Machine-learning estimates, not calculations

[ML-HSE06] gallium nitride, Se-O pair (Se(N)–Oᵢ): pairing energy ((Se(N)–Oᵢ)¹⁻ from Se(N)¹⁺ + Oᵢ²⁻, positive = bound) = 1.18 eV
[ML-estimated HSE06] magnesium oxide, Cr-H pair (Crᵢ–Hᵢ): pairing energy (Fermi energy at the valence band edge, positive = bound) = -1.11 eV